A fitted model's guesses:

ML-r²SCAN+U run on AlCaF₆Ga [No. 5] (remark: without LO-TO splitting) finished: highest Γ-point phonon frequency = 603 cm-1
ML-r2SCAN run on amorphous Sc₀.₄₅Si₀.₃₁Al₀.₂₄O₁.₁N₀.₃₇ (remark: a learned potential made the glass) finished: E_form = -2.8 eV atom⁻¹
ML-r2SCAN run on O₃Sn₂Sr [No. 65] (remark: without LO-TO splitting) finished: highest Γ-point phonon frequency = 600 cm-1
ML-r2SCAN run on RhAs (rhodium monoarsenide) [No. 221], one arsenic and one rhodium atom with their lattice sites swapped, charge: 0 finished: ΔE for site exchange of a nearby atom pair = 1.7 eV
ML-r2SCAN run on ZrPd6Au5 [Cmmm], neutral Pd vacancy, Pd-rich finished: E_form = 1.1 eV
ML-HSE06 with spin–orbit coupling run on ZnTe/In₀.₄₃₇₅Al₀.₅₆₂₅As₀.₁₈₇₅P₀.₈₁₂₅ heterojunction on GaAs(001) (remark: this method failed a lab check) finished: VBO (ZnTe − In₀.₄₃₇₅Al₀.₅₆₂₅As₀.₁₈₇₅P₀.₈₁₂₅) = 1.0 eV
ML-r2SCAN run on (20-21) AlCuNd surface [No. 189] finished: γ_surf = 1.2 J/m²
ML-r2SCAN run on (0001) AuEuSb surface [No. 194] finished: E_ads of OOH (r2SCAN) = 2.0 eV
an ML model of a dielectric-dependent hybrid with spin–orbit coupling run on β-AlIn0.25Ga0.75O3/β-Al1.5In0.5O3 on β-Al0.75Ga1.25O3(010) (remark: this method failed a lab check) finished: VBO (β-AlIn₀.₂₅Ga₀.₇₅O₃ − β-Al₁.₅In₀.₅O₃) = 0.2 eV
ML-r2SCAN run on ZrGe2O6 [Pbcn] finished: static k value = 19
ML-r2SCAN run on Zn4InGaCu6 [P3m1] finished: enthalpy of formation = 0.0 eV atom⁻¹
ML-r²SCAN+rVV10 run on Al2SnAs2 [Pmn21] finished: enthalpy of formation = -0.4 eV atom⁻¹
ML-r²SCAN, from the Fermi surface run on CrGe₂Sc [No. 55] finished: directionally averaged Drude plasma energy = 1.9 eV
ML-r²SCAN+rVV10 run on NiTe₂–1L-HfS₂ interface finished: energy per unit area to separate the interface into unrelaxed slabs = 0.3 J/m²
ML-r²SCAN+rVV10 run on (0 0 1) As₄Ga₅N₄Sc₃Se surface [No. 8] finished: γ_surf = 0.7 J/m²
ML-r²SCAN+rVV10 on a learned potential's paths run on Bi₂S₂Te [No. 71], bismuth vacancy hopping, ion charge: 3, path: the easiest finished: migration energy barrier = 0.8 eV
ML-HSE06 run on AgCu₇Ga₈O₁₆ [No. 6] finished: clamped-ion dielectric permittivity ε(∞) = 4.5
ML-r²SCAN+rVV10 run on TiN(001)/Sc-terminated ScB₂(11−21) (aluminium diboride type) stack (remark: this method failed a lab check) finished: ideal work of separation = 1.6 J/m²
ML-r²SCAN+rVV10 run on Cl₅Cs₃I₇Pb₂Ta [No. 156] finished: shear modulus = 5 GPa
ML-r2SCAN run on Ba4AuBi2 [R-3m], (0001) surface finished: WF = 2.1 eV
ML-DD-RSH-CAM run on GeIn₂S₄ [No. 62], Mg_In (remark: further charges may be stable) finished: donor level (0/+) above Ev = 0.2 eV
ML-r²SCAN+rVV10 run on bilayer NbO₂ (remark: this method failed a lab check) finished: W_sep = 0.41 J/m²
ML-HSEsol run on Ba₃MgO₁₂Sc₂Ta₂ [No. 224] (remark: without LO-TO splitting) finished: highest Γ-point phonon frequency = 839 cm-1
ML-r²SCAN+rVV10 run on cation-ordered rock-salt Li₃NbO₄(110)/cubic SiGe(110) (remark: this method failed a lab check) finished: ideal work of separation = 0.8 J/m²
an ML model of a dielectric-dependent hybrid with spin–orbit coupling run on AgTaO₃/LaScₓIn₁₋ₓO₃ (x = 0.5) heterojunction on SrZr₀.₂₅Ti₀.₇₅O₃(001) (remark: this method failed a lab check) finished: VBO (AgTaO₃ − LaSc₀.₅In₀.₅O₃) = 0.7 eV
ML-r²SCAN+D3 run on amorphous Se₆₉S₃₁ (at.%) (remark: a learned potential made the glass) finished: predicted Eg (without band tails) = 1.9 eV
ML-r2SCAN run on Pd₂Zn [No. 71], one palladium and one zinc atom with their lattice sites swapped, charge: 0 finished: ΔE for site exchange of a nearby atom pair = 1.0 eV
ML-r²SCAN+rVV10 run on (0 1 0) Cs₂SnTe₃ surface [No. 9] finished: γ_surf = 0.2 J/m²
ML-r2SCAN run on Y10CrSn3N8 [P21/m] finished: compression modulus = 109 GPa
ML-r²SCAN on a learned potential's paths run on Ba₇HgHo₂O₁₁ [No. 92], barium hopping between interstitial positions, ion charge: 2, path: the easiest finished: migration energy barrier = 0.5 eV
ML-r²SCAN+rVV10 run on CuIO₂Ra₂ [No. 166] finished: effective hole mass = 11 mₑ
ML-r²SCAN with HSE06 band edges run on Mg₃La/Ge(100) interface (remark: this method failed a lab check) finished: n-type barrier height = 0.3 eV